Y3Al4Ga3Po12 (space group P-1) / ML-r2SCAN+rVV10 shifted to the HSE06 gap / predicted absorption onset relative to the band gap 0.350 eV
NaPb2Cl5 (space group P21/c) / ML-r2SCAN shifted to the HSE06 gap with spin–orbit coupling / predicted absorption onset relative to the band gap 0.085 eV
C12H12O3SeW (space group P-1) / ML-r2SCAN+rVV10 shifted to the HSE06 gap / predicted absorption onset relative to the band gap 0.038 eV
Na3BiTe3 (space group P21/c) / ML-r2SCAN+rVV10 shifted to the HSE06 gap / predicted absorption onset relative to the band gap 0.124 eV
Rb3Ba2Mn3O9 (space group P-1) / ML-r2SCAN shifted to the HSE06 gap / predicted absorption onset relative to the band gap 0.065 eV
Rb2Nd6TlCr3O15 (space group C2/c) / ML-r2SCAN shifted to the HSE06 gap (remark: 4f levels left out) / predicted absorption onset relative to the band gap 0.175 eV
AlCrWN6 (space group P42nm) / ML-r2SCAN+U shifted to the HSE06 gap / predicted absorption onset relative to the band gap 0.197 eV
ZnLu2Se4 (space group Fd-3m) / ML-r2SCAN shifted to the HSE06 gap / predicted absorption onset relative to the band gap 0.778 eV
Bi2FeGaS6 (space group P1) / ML-r2SCAN+U shifted to the HSE06 gap / predicted absorption onset relative to the band gap 0.167 eV
P15H14N4O6 (space group P-1) / ML-r2SCAN+rVV10 shifted to the HSE06 gap / predicted absorption onset relative to the band gap 0.099 eV
CoGa(EuO3)2 (space group R-3) / ML-r2SCAN+U shifted to the HSE06 gap / predicted absorption onset relative to the band gap 0.091 eV
Cd2Ni3O8 (space group C2/m) / ML-r2SCAN+U shifted to the HSE06 gap / predicted absorption onset relative to the band gap 0.238 eV